Machine-learning estimates, not calculations

## wurtzite aluminum nitride, (Nb$_{\mathrm{Al}}$ + Vac$_{\mathrm{N}}$) complex
estimated hybrid DFT (HSE06) results
binding energy for neutral defects (energy cost of separating the pair): 2.6 eV

## θ-Al2O3 (space group C2/m), Sn on Al's site next to interstitial K
ML-estimated hybrid DFT (HSE06) results
binding energy for (Sn$_{\mathrm{Al}}$-K$_{\mathrm{i}}$)$^{2-}$ formed from Sn$_{\mathrm{Al}}^{-}$ + K$_{\mathrm{i}}^{-}$ (energy cost of separating the pair): 0.9 eV

## CuAu-type In$_{0.5}$Ga$_{0.5}$As, (Cr$_{\mathrm{i}}$ + Cr$_{\mathrm{i}}$) complex, long-range-ordered alloy
ML-hybrid DFT (HSE06) results
binding energy for (Cr$_{\mathrm{i}}$-Cr$_{\mathrm{i}}$)$^{2+}$ formed from Cr$_{\mathrm{i}}^{+}$ + Cr$_{\mathrm{i}}^{+}$ (energy cost of separating the pair): 0.21 eV

## TiO2 (space group P42/mnm), Zn migration by the vacancy mechanism, rutile, on Ti's site, paired with a vacancy of Ti, charge -6
ML-DFT (r2SCAN) results
migration barrier: 1.56 eV

## β-gallium oxide, (N$_{\mathrm{O}}$ + Nb$_{\mathrm{Ga}}$) complex
estimated hybrid DFT (HSE06) results
binding energy for neutral defects (energy cost of separating the pair): 1.77 eV

## zincite (zinc oxide), (I$_{\mathrm{O}}$ + Sr$_{\mathrm{Zn}}$) complex
estimated hybrid DFT (HSE06) results
binding energy for neutral defects (energy cost of separating the pair): 0.05 eV

## hafnon (hafnium silicate), (I$_{\mathrm{O}}$ + Mg$_{\mathrm{Si}}$) complex
estimated hybrid DFT (HSE06) results
binding energy for E$_{F}$ at the CBM (energy cost of separating the pair): -0.04 eV

## Si2N2O (space group Cmc21), Co migration by the interstitial mechanism, orthorhombic, charge +2
ML-DFT (r2SCAN) results
migration barrier: 0.47 eV

## SiGe (space group F-43m), La migration by the interstitial mechanism, ordered zinc-blende, charge +1
estimated hybrid DFT (HSE06) results
migration barrier: 1.76 eV

## cubic scandium oxide (space group Ia-3), (Te$_{\mathrm{O}}$ + Zn$_{\mathrm{Sc}}$) complex
ML-estimated hybrid DFT (HSE06) results
binding energy for neutral defects (energy cost of separating the pair): 2.46 eV

## baddeleyite-type hafnium oxide, (Lu$_{\mathrm{Hf}}$ + C$_{\mathrm{i}}$) complex
estimated hybrid DFT (HSE06) results
binding energy for (Lu$_{\mathrm{Hf}}$-C$_{\mathrm{i}}$)$^{2-}$ formed from Lu$_{\mathrm{Hf}}^{-}$ + C$_{\mathrm{i}}^{-}$ (energy cost of separating the pair): 0.02 eV

## β-silicon nitride (space group P6$_{3}$/m), (Al$_{\mathrm{Si}}$ + Al$_{\mathrm{Si}}$) complex
ML-hybrid DFT (HSE06) results
remark: shallow levels aren't counted
donor level (0/+) below E$_{c}$: 5.76 eV

## monoclinic zirconia (space group P2$_{1}$/c), interstitial Sb diffusion, +1 charge state
ML-estimated DFT (r2SCAN) results
migration barrier: 2.17 eV

## rock-salt magnesium oxide, (Cl$_{\mathrm{i}}$ + F$_{\mathrm{i}}$) complex
estimated hybrid DFT (HSE06) results
remark: shallow levels aren't counted
double acceptor level (2-/-) above E$_{v}$: 4.67 eV

## cubic gallium arsenide, (O$_{\mathrm{As}}$ + Se$_{\mathrm{As}}$) complex
ML-predicted hybrid DFT (HSE06) results
binding energy for (O$_{\mathrm{As}}$-Se$_{\mathrm{As}}$)$^{0}$ formed from O$_{\mathrm{As}}^{-}$ + Se$_{\mathrm{As}}^{+}$ (energy cost of separating the pair): 0.71 eV

## zinc-blende ZnSe, (Mo$_{\mathrm{Zn}}$ + N$_{\mathrm{Se}}$) complex
ML-estimated hybrid DFT (HSE06) results
binding energy for neutral defects (energy cost of separating the pair): 2.18 eV